## film of cubic NdZn(110) on cubic IrSb3(110)
ML-r²SCAN+rVV10 with HSE06 band edges results
remark: this method failed a lab check; 4f levels left out
φ_Bn: 0.73 eV

## film of orthorhombic Nb5B6(010) on orthorhombic Ta3N5(110)
ML-r²SCAN+rVV10 with HSE06 band edges results
remark: this method failed a lab check
φ_Bn: 0.33 eV

## film of cubic LaRh2(111) on cubic CaS(100)
ML-r²SCAN+rVV10 with HSE06 band edges results
remark: this method failed a lab check
φ_Bn: 0.59 eV

## film of orthorhombic CaAg(111) on cubic InP(110)
ML-r²SCAN+rVV10 with HSE06 band edges results
remark: this method failed a lab check
φ_Bn: 0.30 eV

## film of cubic ThRh3(111) on rhombohedral InSe(0001)
ML-r²SCAN+rVV10 with HSE06 band edges results
remark: this method failed a lab check
φ_Bn: 0.17 eV

## film of cubic Co2FeAl(110) on rhombohedral IrF3(11-20)
ML-r²SCAN+rVV10 with HSE06 band edges results
remark: this method failed a lab check
φ_Bn: 2.29 eV

## film of cubic Nb(110) on cubic ZnAl2O4(110)
ML-r²SCAN+rVV10 with HSE06 band edges results
remark: this method failed a lab check
φ_Bn: 2.12 eV

## film of hexagonal ZrTe(11-20) on tetragonal CaMoO4(101)
ML-r²SCAN+rVV10 with HSE06 band edges results
remark: this method failed a lab check
φ_Bn: 0.37 eV

## film of rhombohedral Ni3S2(10-11) on rhombohedral Sr2NI(10-14)
ML-r²SCAN+rVV10 with HSE06 band edges results
remark: this method failed a lab check
φ_Bn: 1.78 eV

## film of cubic Mo(110) on cubic PbS(100)
ML-r²SCAN+rVV10 with HSE06 band edges results
remark: this method failed a lab check
φ_Bn: -0.03 eV

## film of cubic SrMg(100) on hexagonal Al5C3N(0001)
ML-r²SCAN+rVV10 with HSE06 band edges results
remark: this method failed a lab check
φ_Bn: 0.44 eV

## film of cubic TiRu(110) on cubic ZnS(110), lattice match 3
ML-r²SCAN+rVV10 with HSE06 band edges results
remark: this method failed a lab check
φ_Bn: 0.80 eV